Surrogate-model predictions

At the estimated HSE06 hybrid DFT level, Ge on Al's site next to interstitial Cr in wurtzite AlN (P63mc) (remark: shallow levels aren't counted) shows a charge-state transition level (0/-1) referenced to the VBM of 4.48 eV.

According to ML-HSE06 hybrid DFT, a defect pair of N at an interstitial site and an As atom occupying a Zr lattice site in ordered Hf0.5Zr0.5O2 (Pc, No. 7) (alloy with ordered site occupancy) has a binding energy of the complex (energy cost of separating the pair) for As_Zr (q = +1) + N_i (q = -1) -> (As_Zr-N_i) (q = 0) of 1.08 eV.

According to ML-predicted HSE06 hybrid DFT, Be on Ge's site next to interstitial H in diamond-cubic Ge (Fd-3m) has a binding energy of the complex (energy cost of separating the pair) for Fermi level at the valence band maximum of 1.12 eV.

According to surrogate HSE06 hybrid DFT, B on N's site next to interstitial K in BN (F-43m) has a binding energy of the complex (energy cost of separating the pair) for Fermi level in the middle of the gap of 1.36 eV.

According to ML-HSE06 hybrid DFT, I migration by the interstitial mechanism in TiO2 (I41/amd) (anatase, charge -1) has a migration barrier of 0.92 eV.

At the ML-predicted HSE06 hybrid DFT level, In on Zn's site next to interstitial Cu in wurtzite ZnO (P63mc) (remark: shallow levels aren't counted) shows a charge-state transition level (+3/+2) under the CBM of 2.21 eV.

At the ML-estimated HSE06 hybrid DFT level, a defect pair of vanadium at an interstitial site and an I atom occupying an O lattice site in m-hafnium(IV) oxide (remark: shallow levels aren't counted) shows a charge-state transition level (+2/+1) referenced to the VBM of 3.7 eV.

At the ML-predicted HSE06 hybrid DFT level, a defect pair of K at an interstitial site and a La atom occupying a Sn lattice site in alpha-tin(II) oxide (P4/nmm, No. 129) shows a binding energy of the complex (energy cost of separating the pair) for Fermi level at the conduction band minimum of 0.38 eV.

At the estimated HSE06 hybrid DFT level, a defect pair of Li at an interstitial site and an As atom occupying a Si lattice site in beta-trisilicon tetranitride (P63/m, No. 176) (remark: shallow levels aren't counted) shows a charge-state transition level (-2/-4) referenced to the VBM of 5.78 eV.

According to surrogate HSE06 hybrid DFT, a defect pair of a Re atom occupying an In lattice site and a Lu atom occupying a Ga lattice site in indium gallium zinc oxide (InGaZnO4) (P2/m, No. 10) (alloy with ordered site occupancy) has a binding energy of the complex (energy cost of separating the pair) for Lu_Ga (q = 0) + Re_In (q = +1) -> (Lu_Ga-Re_In) (q = +1) of 0.17 eV.

At the ML-r2SCAN meta-GGA level, Be migration by the vacancy mechanism in TaN (P-6m2) (WC-type, on Ta's site, paired with a vacancy of Ta) shows a migration barrier of 3.15 eV.

According to ML-HSE06 hybrid DFT, a defect pair of a P atom occupying a Zr lattice site and a Ba atom occupying a Zr lattice site in monoclinic zirconium(IV) oxide (P21/c, No. 14) (remark: shallow levels aren't counted) has a charge-state transition level (-1/-3) under the CBM of 0.62 eV.

At the surrogate HSE06 hybrid DFT level, B on C's site next to interstitial F in C (Fd-3m) shows a binding energy of the complex (energy cost of separating the pair) for neutral defects of 0.28 eV.

At the surrogate HSE06 hybrid DFT level, a defect pair of a Mg atom occupying a Si lattice site and a C atom occupying a N lattice site in sinoite (disilicon dinitride oxide) (remark: shallow levels aren't counted) shows a charge-state transition level (+1/0) under the CBM of 5.46 eV.

At the estimated HSE06 hybrid DFT level, a defect pair of a Ta atom occupying a Ga lattice site and a Si atom occupying a Sb lattice site in zincblende gallium(III) antimonide (F-43m, No. 216) shows a binding energy of the complex (energy cost of separating the pair) for neutral defects of 0.03 eV.

At the ML-estimated HSE06 hybrid DFT level, N interstitial migration in 3C-carborundum (F-43m, No. 216) (q = +2) shows a migration barrier of 2.56 eV.

According to ML-estimated HSE06 hybrid DFT, interstitial F next to interstitial Mn in 2H-MoS2 (P63/mmc) (remark: shallow levels aren't counted) has a charge-state transition level (+1/0) under the CBM of 0.28 eV.

At the ML-predicted HSE06 hybrid DFT level, C on In's site next to Zr on In's site in bixbyite In2O3 (Ia-3) shows a binding energy of the complex (energy cost of separating the pair) for C_In (q = +2) + Zr_In (q = +1) -> (C_In-Zr_In) (q = +3) of -0.1 eV.

According to ML-predicted HSE06 hybrid DFT, a defect pair of Li at an interstitial site and a Ba atom occupying a Si lattice site in low quartz (silicon(IV) oxide) (remark: shallow levels aren't counted) has a charge-state transition level (+1/0) under the CBM of 6.11 eV.

At the surrogate HSE06 hybrid DFT level, a defect pair of Co at an interstitial site and a La atom occupying a Ge lattice site in rutile germanium(IV) oxide (P42/mnm, No. 136) shows a binding energy of the complex (energy cost of separating the pair) for La_Ge (q = 0) + Co_i (q = +2) -> (La_Ge-Co_i) (q = +2) of 1.26 eV.

At the estimated HSE06 hybrid DFT level, a defect pair of N at an interstitial site and a Sr atom occupying an Y lattice site in cubic yttrium sesquioxide (Ia-3, No. 206) shows a binding energy of the complex (energy cost of separating the pair) for Sr_Y (q = -1) + N_i (q = +1) -> (Sr_Y-N_i) (q = 0) of 0.64 eV.

According to ML-HSE06 hybrid DFT, a defect pair of the W vacancy and antisite W on the S sublattice in 2H-tungsten(IV) sulfide (remark: shallow levels aren't counted) has a charge-state transition level (-1/-2) referenced to the VBM of 0.76 eV.

At the ML-predicted r2SCAN meta-GGA level, Ag interstitial migration in rhombohedral lanthanum aluminium oxide (R-3c, No. 167) (q = 0) shows a migration barrier of 1.27 eV.

At the estimated HSE06 hybrid DFT level, a defect pair of C at an interstitial site and a Ge atom occupying a Ga lattice site in wurtzite gallium mononitride (P63mc, No. 186) (remark: shallow levels aren't counted) shows a charge-state transition level (+3/+2) under the CBM of 2.62 eV.

According to ML-HSE06 hybrid DFT, a defect pair of Be at an interstitial site and a Mo atom occupying a Ga lattice site in β-gallium sesquioxide (C2/m, No. 12) has a binding energy of the complex (energy cost of separating the pair) for neutral defects of 0.35 eV.

According to ML-HSE06 hybrid DFT, a defect pair of a Ca atom occupying an Al lattice site and a B atom occupying an Al lattice site in α-aluminum(III) oxide has a binding energy of the complex (energy cost of separating the pair) for B_Al (q = +1) + Ca_Al (q = +1) -> (B_Al-Ca_Al) (q = +2) of 0.78 eV.

At the surrogate HSE06 hybrid DFT level, a defect pair of an O atom occupying an As lattice site and a Ga atom occupying a B lattice site in cubic boron monoarsenide (F-43m, No. 216) shows a binding energy of the complex (energy cost of separating the pair) for Ga_B (q = 0) + O_As (q = -1) -> (Ga_B-O_As) (q = -1) of 1.2 eV.

According to surrogate HSE06 hybrid DFT, a defect pair of a Ta atom occupying an In lattice site and a S atom occupying a P lattice site in zincblende indium monophosphide (F-43m, No. 216) (remark: shallow levels aren't counted) has a charge-state transition level (+2/+1) referenced to the VBM of 0.55 eV.

At the ML-predicted HSE06 hybrid DFT level, Re on La's site next to interstitial C in hexagonal La2O3 (P-3m1) (remark: shallow levels aren't counted) shows a charge-state transition level (-2/-3) referenced to the VBM of 4.83 eV.

At the ML-predicted HSE06 hybrid DFT level, the Te–vacancy pair moving on the S sublattice in zincblende zinc monosulfide (F-43m, No. 216) (q = -2) shows a migration barrier of 3.19 eV.

At the surrogate HSE06 hybrid DFT level, a defect pair of C at an interstitial site and a Te atom occupying an As lattice site in zincblende gallium monoarsenide (remark: shallow levels aren't counted) shows a charge-state transition level (0/-1) referenced to the VBM of 1.29 eV.

According to ML-HSE06 hybrid DFT, a defect pair of interstitial Se and an As atom occupying a Se lattice site in sphalerite zinc monoselenide (remark: shallow levels aren't counted) has a charge-state transition level (0/-1) referenced to the VBM of 0.89 eV.